A fitted model's guesses for known or invented materials (not calculations).

CaBa₃Ge₂O₆ (P3̄m1), for T = 300 K by ML-r2SCAN => 90% quantile of the κ_L-weighted phonon frequency distribution 196 1/cm
Zn₁₂Lu₃SbSe₁₆Cl₄ (P2₁), for T = 300 K by ML-r2SCAN+rVV10 => 90% quantile of the κ_L-weighted phonon frequency distribution 77 1/cm
CdLi₂SiO₄ (Pmn2₁), for T = 300 K by ML-r2SCAN => 90% quantile of the κ_L-weighted phonon frequency distribution 163 1/cm
Sn₄CdBaGeO₉ (Pmm2), for T = 300 K by ML-r2SCAN => 90% quantile of the κ_L-weighted phonon frequency distribution 189 1/cm
SrCa2Al4Se2S8 (C2), at 300 K by ML-r2SCAN+rVV10 => 90% quantile of the κ_L-weighted phonon frequency distribution 198 1/cm
CuFSeGe (R3m), for T = 300 K by ML-r2SCAN => 90% quantile of the κ_L-weighted phonon frequency distribution 97 1/cm
clinopyroxene MnNaGe₂O₆, for T = 300 K by ML-r2SCAN+U => 90% quantile of the κ_L-weighted phonon frequency distribution 214 1/cm
ZrAg₂Cs₂Te₄ (C222), for T = 300 K by ML-r2SCAN+rVV10 => 90% quantile of the κ_L-weighted phonon frequency distribution 54.6 1/cm